Machine-learning estimates, not calculations

Within surrogate HSE06, N at an interstitial site immediately neighbouring Be substituting for Al in α-Al2O3 (remark: shallow levels aren't counted) is found to have a ε(+1/0) − E_V of 2.26 eV. Within ML-predicted HSE06, Si on Zr's site next to interstitial Cr in monoclinic ZrO2 (remark: shallow levels aren't counted) is found to have a position of the -1/-2 level above the VBM of 4.83 eV. Ti on Sn's site next to a vacancy of O in rutile SnO2 was studied in surrogate HSE06 (remark: shallow levels aren't counted), where its +2/+1 level, VBM-referenced equals 2.65 eV. Within ML-HSE06, the first-neighbour pair formed by Ni at an interstitial site and a single Si vacancy in sinoite (Si2N2O) (remark: shallow levels aren't counted) is found to have a thermodynamic charge transition level (0/-1) from the valence band of 2.05 eV. Within ML-estimated HSE06, a defect pair of substitutional sulfur and the vanadium interstitial in diamond (carbon) (remark: shallow levels aren't counted) is found to have a charge-state transition level (3+/2+) referenced to the VBM of 0.62 eV. The C interstitial paired with the Ti-on-Ge substitution at nearest-neighbour distance in germanium was studied in ML-predicted HSE06 (remark: shallow levels aren't counted), where its E(0/-1) − E_VBM equals 0.67 eV. Within estimated HSE06, substitutional P on the Hf sublattice next to a Zr vacancy in Hf0.5Zr0.5O2 in hafnia's polar orthorhombic form, with Hf and Zr in alternate (001) planes (remark: shallow levels aren't counted) is found to have a 0/-3 ionization level above the VBM of 1.67 eV. Within estimated HSE06, the nearest-neighbour pair of a single Y atom replacing Zn and a vacant Zn site in InGaZnO4 (P2/m) (an ordered alloy) (remark: shallow levels aren't counted) is found to have a +2/+1 ionization level above the VBM of 0.73 eV. Within estimated HSE06, Ag replacing an Al atom next to a Ti atom occupying an Al site in wurtzite AlN (P63mc) (remark: shallow levels aren't counted) is found to have a transition level above valence band (0/-1) of 1.7 eV. Within ML-predicted HSE06, a vacancy on the Ga sublattice adjacent to Si at a site normally held by Ga in wurtzite GaN (P63mc) (remark: shallow levels aren't counted) is found to have a ε(-1/-2) referenced to the valence band edge of 1.88 eV. The Sc_Si-Si_N pair in β-Si3N4 was studied in surrogate HSE06 (remark: shallow levels aren't counted), where its +4/+3 charge-state transition energy above the VBM equals 0.87 eV. The S_O-S_O complex in alpha-quartz GeO2 (P3121) was studied in ML-estimated HSE06 (remark: shallow levels aren't counted), where its ε(+1/0) − E_V equals 2.26 eV. Within ML-predicted HSE06, the S_O-Si_In pair in bixbyite In2O3 (remark: shallow levels aren't counted) is found to have a location of ε(+5/+3) above the valence band edge of 0.81 eV. A single Se atom replacing C paired with P substituting for Si at nearest-neighbour distance in 3C-SiC was studied in ML-predicted HSE06 (remark: shallow levels aren't counted), where its thermodynamic charge transition level (+3/+2) from the valence band equals 1.6 eV. Within surrogate HSE06, Zr substituting for Si adjacent to Sr on the Si sublattice in α-quartz SiO2 (P3221) (remark: shallow levels aren't counted) is found to have a ε(+2/+1) − E_V of 0.54 eV. Within ML-DFT-HSE06, a complex of a hafnium-site vacancy and interstitial vanadium in tetragonal HfSiO₄ (hafnium orthosilicate) (I4₁/amd) (remark: shallow levels aren't counted) is found to have a (2+/1+) double donor level above the valence band of 0.56 eV.